Q: What does ML-r²SCAN+rVV10 with HSE06 band edges give for CuGaS2(101) (I-42d) covered by Ba2PbO4(001) (I4/mmm)?
A: The conduction offset (film less substrate) is -1.02 eV.

Task: estimate the ML-r²SCAN+rVV10 with HSE06 band edges result for Si(110) (Fd-3m) covered by Ca2V2O7(001) (P-1), fit 2.
Answer: conduction offset (film less substrate) -0.14 eV

Task: estimate the ML-r²SCAN+rVV10 with HSE06 band edges result for LaOF(101) (P4/nmm) covered by Si3Ge(110) (P-4m2) [diamond structure (100)].
Answer: conduction offset (film less substrate) -2.06 eV

Task: estimate the ML-r²SCAN+rVV10 with HSE06 band edges result for BeSe(100) (F-43m) covered by BaSnF6(10-10) (R-3).
Answer: conduction offset (film less substrate) -1.53 eV